Estimates for ideal, clean interfaces

LaCuO₃(01-12) on Ni(100) by surrogate r²SCAN+rVV10 → work of separation 3.76 J/m²
I-4 Ni3P(100) on Fd-3m HfMo2(110) by surrogate r²SCAN+rVV10 → work of separation 4.71 J/m²
MgSiAs₂(100) on SnS(100) by surrogate r²SCAN+rVV10 → work of separation 0.48 J/m²
TbTe(100) on HfC(100) by surrogate r²SCAN+rVV10 → work of separation 0.93 J/m²
La(111) on SiC(10−10) (4H structure) by surrogate r²SCAN+rVV10 (remark: this method failed its lab check) → work of separation 3.33 J/m²
Sb(0001) on Cu₂GeS₃(010) by surrogate r²SCAN+rVV10 (remark: this method failed a lab check: work of separation) → work of separation 0.45 J/m²
4H SiC(0001)B on OsAs₂(010) by surrogate r²SCAN+rVV10 → work of separation 3.32 J/m²
NiB(010) on CdSnAs₂(110) by surrogate r²SCAN+rVV10 (remark: this method failed a lab check: work of separation) → work of separation 1.28 J/m²
K₃Bi(10-11) on Tl₂O(0001) by surrogate r²SCAN+rVV10 → work of separation 0.43 J/m²
Pt(001) on Sn-ended Ti2SnC(0001) (211 MAX structure) by surrogate r²SCAN+rVV10 (remark: this method has passed no lab check, and failed one on pairs that react) → work of separation 4.01 J/m²
P4/nmm HfSiS(001) on Cmcm Zr3AlN(010) by surrogate r²SCAN+rVV10 → work of separation 2.38 J/m²
Sr(111) on Sc-terminated ScB₂(0001) (aluminium diboride type) by surrogate r²SCAN+rVV10 (remark: this method has passed no lab check, and failed one on pairs that react) → work of separation 1.39 J/m²